Output of a DFT surrogate (not first-principles results)

4H-SiC/a-Lu0.7Si0.3O1.65 interface; ML-r²SCAN with hybrid band edges (remark: a learned potential made the glass; this method failed a lab check); conduction-band offset ΔE_c (Lu0.7Si0.3O1.65 relative to 4H-SiC): 1.02 eV
4H-SiC/a-Si0.8Y0.2O1.9 interface; ML-r²SCAN with hybrid band edges (remark: a learned potential made the glass; this method failed a lab check); conduction-band offset ΔE_c (Si0.8Y0.2O1.9 relative to 4H-SiC): 2.42 eV
GaN/a-Hf0.8Be0.2O1.8 interface; ML-r²SCAN with hybrid band edges (remark: a learned potential made the glass; this method failed a lab check); conduction-band offset ΔE_c (Hf0.8Be0.2O1.8 relative to GaN): 1.99 eV
4H-SiC/a-Be0.8Sn0.2O1.2 interface; ML-r²SCAN with hybrid band edges (remark: a learned potential made the glass; this method failed a lab check); conduction-band offset ΔE_c (Be0.8Sn0.2O1.2 relative to 4H-SiC): -0.08 eV
InP/a-La0.6Nb0.4O1.9 interface; ML-r²SCAN with hybrid band edges (remark: a learned potential made the glass; this method failed a lab check); conduction-band offset ΔE_c (La0.6Nb0.4O1.9 relative to InP): 2.18 eV
Si/a-La2Si2O7 interface; ML-r²SCAN with hybrid band edges (remark: a learned potential made the glass; this method failed a lab check); conduction-band offset ΔE_c (La2Si2O7 relative to Si): 2.41 eV
1L-MoTe2/a-Dy2O3 interface; ML-r²SCAN with hybrid band edges (remark: a learned potential made the glass; this method failed a lab check; 4f levels left out); conduction-band offset ΔE_c (Dy2O3 relative to MoTe2): 2.65 eV
InAlAs2/a-Ho0.9Si0.1O1.55 interface; ML-r²SCAN with hybrid band edges (remark: a learned potential made the glass; this method failed a lab check; 4f levels left out); conduction-band offset ΔE_c (Ho0.9Si0.1O1.55 relative to InAlAs2): 1.79 eV